Estimates from a network trained on simulations for known or invented materials (not first-principles results)

According to ML-r2SCAN meta-GGA, Ti₂Mn₆AlFe in No. 62 has a plasma frequency of 1.79 eV. At the ML-r2SCAN meta-GGA level, Ca₃NiIn₃Al₂ in No. 189 shows a plasma frequency of 3.96 eV. At the ML-r2SCAN meta-GGA level, Tm₃Pd₄Sn₄ in No. 71 shows a plasma frequency of 3.32 eV. According to ML-r2SCAN meta-GGA, Ni6Au5Ga in Immm has a plasma frequency of 4.69 eV. According to ML-r2SCAN meta-GGA, Er5Mg3 in Pmma has a plasma frequency of 2.16 eV. According to ML-r2SCAN meta-GGA, Ti₃ScC₂ in No. 2 has a plasma frequency of 2.43 eV. At the ML-r2SCAN meta-GGA level, Hf₃Zr₉MnCo₃N₄ in No. 38 shows a plasma frequency of 1.90 eV. According to ML-r2SCAN meta-GGA, Hf₃TcAl₂ in No. 164 has a plasma frequency of 2.74 eV. At the ML-r2SCAN meta-GGA level, Sc₉MgZr₂ in No. 206 shows a plasma frequency of 1.63 eV. According to ML-r2SCAN meta-GGA, Hf12Si2Ni6Ag3Au9 in P-62m has a plasma frequency of 2.63 eV. According to ML-r2SCAN meta-GGA, MnNi2Au in P4/mmm has a plasma frequency of 5.77 eV. According to ML-r2SCAN meta-GGA, AuSi in No. 11 has a plasma frequency of 2.07 eV.